Surrogate-model predictions

[ML-HSE06] theta-Al2O3 (C2/m), first-neighbour pair formed by C substituting for Al and Ga on the Al sublattice: binding energy (positive if they attract) (between neutral defects) = 0.05 eV
[ML-HSE06] β-Ga2O3, Mo on Ga's site next to interstitial N (remark: shallow levels aren't counted): CBM-referenced depth of ε(+1/0) = 1.53 eV
[ML-HSE] monoclinic HfO2, Lu replacing Hf neighboring vanadium at an interstitial site (remark: shallow levels aren't counted): ε(−/2−) − E_v = 5.15 eV
[ML-estimated HSE06] diamond (C), S on C's site next to interstitial Na (remark: shallow levels aren't counted): CBM-referenced depth of ε(0/-1) = 0.47 eV
[ML-estimated HSE06] wurtzite ZnO, Al on the Zn site paired with Si at an O site (remark: shallow levels aren't counted): ε(+3/+1) − E_V = 0.45 eV
[ML-HSE06] CuAu-I ordered InGaAs2, Zn occupying one Ga site and Na on the In sublattice on neighbouring sites, an ordered alloy: binding energy for all-neutral constituents = 0.22 eV
[surrogate HSE06] HfZrO4 (Pc), substitutional Al on the Zr site and substitutional Sc on the Zr site side by side, an ordered alloy: binding energy (positive if they attract) (between neutral defects) = 1.18 eV
[ML-predicted HSE06] wurtzite AlN, vanadium interstitial paired with an Al monovacancy: binding energy E_b (positive = bound) for V_Al× + vanadiumᵢ•• -> (V_Al–vanadiumᵢ)•• = 4.62 eV
[surrogate HSE06] 4H-SiC, Ag_C-F_C pair (remark: shallow levels aren't counted): thermodynamic -1/-2 level above the valence band = 2.46 eV
[surrogate HSE06] LiTaO3 (R3c), As in interstitial configuration carrying total charge +5, rhombohedral: hopping barrier for long-range diffusion = 3.16 eV
[ML-estimated HSE06] α-quartz SiO2, nearest-neighbor pair of an oxygen atom at an interstitial site and interstitial fluorine: energy released by the reaction F_i(-1) + O_i(-2) → F_i–O_i(-3) = -1.01 eV
[ML-HSE06] BN (F-43m), Cl_i defect and the Be interstitial on neighbouring sites (remark: shallow levels aren't counted): position of the 0/-1 level above the VBM = 4.99 eV